formula & theory & remark & W$_{sep}$ [J m⁻²] \\
\hline
Cr(110) on a MnP-type NiSi(210) substrate & ML-r2SCAN+rVV10 & this method failed a lab check & 3.76 \\